Surrogate-model predictions

| crystal | theory | remark | work of separation W_sep [J m⁻²] |
|---|---|---|---|
| B2 TiRe(111) on top of cubic Co2MnSi(111) | estimated r2SCAN+rVV10 | - | 4.88 |
| Pm-3m TiRu(110) on Fd-3m MgRh2O4(110) | estimated r2SCAN+rVV10 | this method failed a lab check: work of separation | 4.81 |
| hexagonal PbI2(0001) [4H polytype] on top of cubic Li2S(111) | estimated r2SCAN+rVV10 | - | 0.2 |
| rhombohedral As(0001) on top of tetragonal TiAl(001) | estimated r2SCAN+rVV10 | - | 2.89 |
| B2 TiRe(110) on top of monoclinic CuAl(11-2) | estimated r2SCAN+rVV10 | - | 4.18 |
| Fm-3m Co2MnAl(110) on P63/mmc CaIn2P2(10-10) | estimated r2SCAN+rVV10 | this method failed a lab check: work of separation | 1.52 |
| CsCl-type SmRh(110) on top of trigonal La2O3(01-11) | estimated r2SCAN+rVV10 | this method failed a lab check: work of separation | 1.43 |
| I4/mmm Hf3Te2(001) on P63/mmc Sm(0001) | estimated r2SCAN+rVV10 | - | 1.42 |